Learned estimates of DFT results for real and hypothetical materials (not calculations):

Task: estimate the ML-r2SCAN+rVV10 with HSE06 band edges result for hexagonal Zr(10-11)/orthorhombic BaSiO3(001) (remark: this method failed a lab check).
Answer: Schottky barrier height for electrons 0.93 eV

Task: estimate the ML-r2SCAN+rVV10 with HSE06 band edges result for fcc Cu(111)/rhombohedral ZnCO3(10-14) (remark: this method failed a lab check).
Answer: Schottky barrier height for electrons 2.49 eV

Q: What does ML-r2SCAN+rVV10 with HSE06 band edges give for Fm-3m Ag(100) on Fd-3m Lu2Ti2O7(110) (remark: this method failed a lab check)?
A: The Schottky barrier height for electrons is 0.87 eV.

Q: What does ML-r2SCAN+rVV10 with HSE06 band edges give for Cmcm YGe(010) on R-3m RbLaO2(10-14), fit 2 (remark: this method failed a lab check)?
A: The Schottky barrier height for electrons is 0.70 eV.

Task: estimate the ML-r2SCAN+rVV10 with HSE06 band edges result for L12 VIr3(100)/cubic BeS(100) (remark: this method failed a lab check).
Answer: Schottky barrier height for electrons 2.02 eV

Q: What does ML-r2SCAN+rVV10 with HSE06 band edges give for bcc Li(100)/γ-Sr2GeSe4(100) (remark: this method failed a lab check)?
A: The Schottky barrier height for electrons is 0.25 eV.

Q: What does ML-r2SCAN+rVV10 with HSE06 band edges give for fcc Al(100)/trigonal SiO2(01-11) (remark: this method failed a lab check)?
A: The Schottky barrier height for electrons is 2.97 eV.

Task: estimate the ML-r2SCAN+rVV10 with HSE06 band edges result for α2-Ti3Al(0001)/rhombohedral NaInSe2(10-14) (remark: this method failed a lab check).
Answer: Schottky barrier height for electrons -0.15 eV

Q: What does ML-r2SCAN+rVV10 with HSE06 band edges give for fluorite-type PrH2(111)/trigonal Te(10-10) (remark: this method failed a lab check; 4f levels left out)?
A: The Schottky barrier height for electrons is 0.28 eV.

Q: What does ML-r2SCAN+rVV10 with HSE06 band edges give for rhombohedral PdCoO2(01-12)/NaLaO2(10-14) (R-3m) (remark: this method failed a lab check)?
A: The Schottky barrier height for electrons is 3.22 eV.

Task: estimate the ML-r2SCAN+rVV10 with HSE06 band edges result for hexagonal NiSb(0001)/cubic InP(110) (remark: this method failed a lab check).
Answer: Schottky barrier height for electrons 0.49 eV

Q: What does ML-r2SCAN+rVV10 with HSE06 band edges give for tetragonal CoSn2(100)/cubic Cs2GeF6(111) (remark: this method failed a lab check)?
A: The Schottky barrier height for electrons is 2.90 eV.